* AlSb<sub>0.8125</sub>P<sub>0.1875</sub>/CdSe interface, strained to GaSb (001): ML-HSE06 + spin-orbit coupling (remark: this method failed a lab check) E<sub>v</sub>(first layer) - E<sub>v</sub>(second layer) 1.07 eV
* GaSb/Al<sub>0.5625</sub>In<sub>0.4375</sub>As interface, strained to GaSb (001): ML-HSE06 + spin-orbit coupling (remark: this method failed a lab check) E<sub>v</sub>(first layer) - E<sub>v</sub>(second layer) 0.70 eV
* In<sub>0.5</sub>Al<sub>0.25</sub>Ga<sub>0.25</sub>As/In<sub>0.3125</sub>Al<sub>0.6875</sub>As<sub>0.875</sub>P<sub>0.125</sub> interface, strained to In<sub>0.25</sub>Al<sub>0.75</sub>As (001): ML-HSE06 + spin-orbit coupling (remark: this method failed a lab check) E<sub>v</sub>(first layer) - E<sub>v</sub>(second layer) 0.32 eV
* Si0.375Ge0.625/GaAs0.9375Sb0.0625 on InP(001): ML-HSE06 + spin-orbit coupling (remark: this method failed a lab check) E<sub>v</sub>(first layer) - E<sub>v</sub>(second layer) 0.22 eV